Surrogate-model predictions

Calculations on Cmcm CrB(010) on Pm-3m NdHg(100) with ML-estimated r²SCAN+rVV10 yield a work of separation of 3.6 J/m2.

Calculations on CuAu(110) on A15 W(111) with ML-estimated r²SCAN+rVV10 yield a work of separation of 4.25 J/m2.

With ML-estimated r²SCAN+rVV10, we obtain for Y3Ge4(001) on InSe(0001) [P63/mmc] (remark: this method failed a lab check: work of separation) a work of separation of 0.73 J/m2.

Calculations on P63/mmc NbSe2(0001) on Fm-3m NaBr(110) with ML-estimated r²SCAN+rVV10 (remark: this method failed a lab check: work of separation) yield a work of separation of 0.24 J/m2.

Calculations on Nb3S4(10-10) on BaF2(110) with ML-estimated r²SCAN+rVV10 (remark: this method failed a lab check: work of separation) yield a work of separation of 0.88 J/m2.

Calculations on BaAg2(011) on Sr2In2O5(100) with ML-estimated r²SCAN+rVV10 (remark: this method failed a lab check: work of separation) yield a work of separation of 2.48 J/m2.

Calculations on TbHg(100) on MgNb2O6(110) with ML-estimated r²SCAN+rVV10 (remark: this method failed a lab check: work of separation) yield a work of separation of 2.45 J/m2.

With ML-estimated r²SCAN+rVV10, we obtain for hexagonal MoS2(0001) on La2Pd2O5(110) a work of separation of 0.64 J/m2.

Calculations on Ca(110) on PtGe2(010) with ML-estimated r²SCAN+rVV10 yield a work of separation of 2.59 J/m2.

With ML-estimated r²SCAN+rVV10, we obtain for VTc(110) on Ba3GeO(010) (remark: this method failed a lab check: work of separation) a work of separation of 1.43 J/m2.

With ML-estimated r²SCAN+rVV10, we obtain for LiGa(100) on KNO3(11-20) (remark: this method failed a lab check: work of separation) a work of separation of 1 J/m2.

Calculations on Cd(0001) bonded to Co-terminated CoSi(111) (FeSi type) with ML-estimated r²SCAN+rVV10 (remark: this method has passed no lab check, and failed one on pairs that react) yield a work of separation of 1.66 J/m2.

With ML-estimated r²SCAN+rVV10, we obtain for P63/mmc Be(0001) on R-3c AlF3(0001) (remark: this method failed a lab check: work of separation) a work of separation of 0.47 J/m2.

Calculations on TlSbTe2(01-12) on RbTbSe2(10-14) with ML-estimated r²SCAN+rVV10 yield a work of separation of 0.4 J/m2.

With ML-estimated r²SCAN+rVV10, we obtain for Y2C3(110) on SrHfO3(001) (remark: this method failed a lab check: work of separation) a work of separation of 1.76 J/m2.

With ML-estimated r²SCAN+rVV10, we obtain for Ni3Sn4(001) on KSmS2(10-14) (remark: this method failed a lab check: work of separation) a work of separation of 0.75 J/m2.